Rough figures, taken from calculations and perturbed at random

tetragonal tin(II) oxide (P4/nmm, tetragonal), interstitial vanadium diffusion, +3 charge state | approximate HSE06 (remark: The search reached its limit of time before it had tried every likely hop, so a lower path is likelier than usual; r2SCAN's barrier changed by +0.93 eV from the smaller supercell to the larger, so it may not be converged in the cell's size; The lowest form's or the saddle's largest moves, in the smaller cell and then in HSE06, add up to over 0.8 Å, so HSE06's value is less sure) | migration energy for two-dimensional diffusion in the (0 0 1) plane 1.09 eV
C (Fd-3m), O on the C site beside a Mg atom occupying a C site | approximate HSE06 | 0/-1 thermodynamic level (from VBM) 2.14 eV
Si-I, Ge on Si's site next to N on Si's site | approximate HSE06 | pair binding energy for a Fermi level at the valence band's top 0.19 eV
hexagonal BN, substitutional Mg on the B site and Mg occupying one B site side by side | approximate HSE06 (remark: Mg_B–Mg_B can rearrange into a lower defect) | binding energy evaluated at mid-gap 0.97 eV
zinc-blende ZnS (F-43m), Cl on S's site next to a vacancy of S | approximate HSE06 (remark: the host may rearrange around Cl_S–v_S(-1)) | pair binding energy (Cl_S(+1) + v_S(-2) → Cl_S–v_S(-1)) 1.54 eV
hexagonal La2O3, F on O's site next to a vacancy of O | approximate HSE06 | +2/+1 level relative to the VBM 3.6 eV
α-GaN, one H atom in an interstitial position directly beside Cd occupying one Ga site | approximate HSE06 | pair binding energy for a Fermi level at the valence band's top 0.34 eV
tetragonal SrTiO3, diffusing Be interstitials, q = +2 | approximate r2SCAN | hopping barrier for long-range diffusion (in all three dimensions) 1.04 eV
bixbyite In2O3, C on the O site paired with a W_In substitution | approximate HSE06 (remark: C_O–W_In(+5) has rearranged away from the named sites; the host may rearrange around C_O–W_In(+5); C_O–W_In(+5) may not be converged; a level of C_O–W_In may be missing) | binding energy of the +5 complex -1.84 eV
diamond-cubic Ge (Fd-3m), P_Ge-Sb_Ge complex | approximate HSE06 | binding energy (positive if they attract) (between neutral defects) 0.01 eV
monoclinic HfO2 (P21/c), Ba on the Hf site next to Sc replacing a Hf atom | approximate HSE06 (remark: the host may rearrange around Ba_Hf–Sc_Hf(0); the host may rearrange around Ba_Hf(+1); a lower state of Ba_Hf(+1) may be missing; the host may rearrange around Sc_Hf(+1)) | equilibrium binding energy at the host's own trapped hole's level 0.34 eV
BAs (F-43m), N interstitial in the -1 charge state, zinc-blende | approximate HSE06 | migration barrier (in all three dimensions) 1.62 eV
bixbyite Y2O3, vacant Y site beside Ca on the Y site | approximate HSE06 (remark: the host may rearrange around Ca_Y–v_Y(0); the host may rearrange around v_Y(+1)) | pair binding energy (Ca_Y(-1) + v_Y(+1) → Ca_Y–v_Y(0)) 0.03 eV
beta-Si3N4 (P63/m), Ti_Si-H_i complex | approximate HSE06 (remark: some electrons of Ti_Si–H_i(-3) may be the host's own) | pair binding energy (Ti_Si(-2) + H_i(-1) → Ti_Si–H_i(-3)) -0.24 eV
rhombohedral LaAlO3 (R-3c), Ca on La's site | approximate HSE06 | distance of the 0/-1 level below the conduction band 5.14 eV
orthorhombic Si2N2O, F substituting for O in the first coordination shell of F on the O sublattice | approximate HSE06 | charge-conserving binding energy for F_O(-1) + F_O(+1) → F_O–F_O(0) 0.69 eV
monoclinic ZrO2, Cl on O's site next to Ta on Zr's site | approximate HSE06 | thermodynamic +1/0 level above the valence band 4.08 eV
α-quartz SiO2, complex of the O monovacancy and a single F atom replacing O at nearest-neighbour separation | approximate HSE06 | binding energy (attraction positive) for F_O(-1) + v_O(0) → F_O–v_O(-1) 0.04 eV
3C-SiC, P_Si substitutional defect adjacent to a vacancy left by a missing Si atom | approximate HSE06 (remark: P_Si–v_Si(+1) can rearrange into a lower defect; P_Si–v_Si can rearrange into a lower defect; v_Si(+1) can rearrange into a lower defect; v_Si can rearrange into a lower defect) | equilibrium binding energy at the valence band's top 0.45 eV
cassiterite (SnO2), Ga on the Sn sublattice next to an extra H atom between lattice sites | approximate HSE06 | binding energy evaluated at mid-gap 0.55 eV
hafnon, HfSiO4, -1 state of mobile interstitial Au | approximate HSE06 | migration enthalpy (along [0 0 1]) 0.5 eV
wurtzite ZnO, one S atom in place of a host O atom in the first coordination shell of Cu at a site normally held by Zn | approximate HSE06 (remark: Cu_Zn–S_O(+4) may not be converged; Cu_Zn–S_O can rearrange into a lower defect) | ε(+4/+2) above the valence band maximum 0.88 eV
WSe2 (P63/mmc), interstitially diffusing Br in charge state -1, bulk 2H | approximate r2SCAN (remark: r2SCAN's barrier changed by -0.36 eV from the smaller supercell to the larger, so it may not be converged in the cell's size) | kinetic barrier to long-range diffusion (within the (0 0 1) plane) 1.18 eV
Hf0.5Zr0.5O2 in hafnia's polar orthorhombic form, with Hf and Zr in alternate (001) planes, single F atom replacing O directly beside interstitial H | approximate HSE06 | defect-pair binding energy for F_O(-1) + H_i(-1) → F_O–H_i(-2) 0.92 eV
TiSi2 (Fddd), H migration by the interstitial mechanism, C54 | approximate r2SCAN | energy barrier for diffusion (excluding formation) (along [1 1 0]) 0.68 eV
WS2 (P63/mmc), interstitially diffusing N [-1], bulk 2H | approximate HSE06 | activation energy for migration (within the (0 0 1) plane) 3.15 eV
zircon, ZrSiO4, Al occupying one Si site immediately neighbouring Al on the Si sublattice | approximate HSE06 | binding energy with pair and constituents neutral 0.44 eV
quartz-type GeO2, P_Ge-P_Ge complex | approximate HSE06 (remark: the host may rearrange around P_Ge–P_Ge(0); the host may rearrange around P_Ge(-1)) | energy gain upon P_Ge(-1) + P_Ge(+1) → P_Ge–P_Ge(0) 1.24 eV
wurtzite AlN, O_N-Y_Al complex | approximate HSE06 | binding energy (Fermi level at the valence band's top) 0.4 eV
alpha-Al2O3 (R-3c), C substituting for Al with the Y-on-Al substitution as its nearest neighbour | approximate HSE06 | binding energy (positive if they attract) (C_Al(+1) + Y_Al(0) → C_Al–Y_Al(+1)) 0.43 eV